Rough figures, taken from calculations and perturbed at random

hexagonal lanthanum oxide in P-3m1, trigonal, pair made of fluorine on the oxygen site and a vacancy on the lanthanum sublattice by approximate HSE06 hybrid DFT (remark: F_O–v_La can rearrange into a lower defect) => charge-state transition level (3-/4-) referenced to the VBM 5.46 eV
diamond cubic Si in Fd-3m, Bi on Si's site next to interstitial H by approximate HSE06 hybrid DFT => complex binding energy (isolated defects minus complex) for neutral defects 1.94 eV